Predictions of a model fitted to DFT (not calculations)

Compound & Space group & Theory & Estimated E_g [eV] \\
\hline
orthorhombic Pt14CoSi & Cmmm, #65 & ML-DFT (r2SCAN) & 0.00 \\
rhombohedral Cu9Ge & R32, #155 & ML-DFT (r2SCAN) & 0.00 \\